Estimates, from a fitted model

Columns: ML-estimated bulk modulus K [GPa]; ML-estimated microhardness [GPa]; ML-estimated formation enthalpy [eV/atom]
RbAlSiO4 | 54, 6.8, -3.1
Cu2Mo3C0.6N0.4 | 258, 10.5, -0.02
CaZr5SiP4O23 | 135, 9.4, -3.3
Lu3BiS6 | 64, 3.12, -1.7
SrRuGa2N2O3 | 104, 8.5, -1.4
PdF | 88, 2.23, -1.0
BaAlO2 | 90, 6.3, -3.1
SrIrGe3 | 93, 4.19, -0.56